Estimates, from a fitted model

Columns: ML-estimated atomic volume [Å³]; ML-estimated bulk modulus [GPa]; ML-estimated total thermal conductivity [W/(m K)]
Mn$_{15}$Se$_{12}$Br$_{10}$O$_{34}$ = 16.87, 43, 1.7
RbCdAuO$_{2}$ = 19.52, 48, 1.5
LiGaSn = 21.1, 46, 5.6
Ge$_{6}$H$_{18}$N$_{4}$O$_{9}$S$_{3}$Zn$_{3}$ = 12.38, 24, 1.3
Pt$_{0.1666}$Ir$_{0.0034}$ZrSe$_{2}$ (P$\bar{3}$m1, no. 164) = 24.1, 48, 1.8
Ga$_{4}$H$_{4}$NC$_{2}$ = 13.02, 34, 5.0
Cs$_{4}$ZnCl$_{6}$ = 34.9, 14, 0.51
Se$_{5}$Sb$_{4}$ = 27.6, 36, 0.8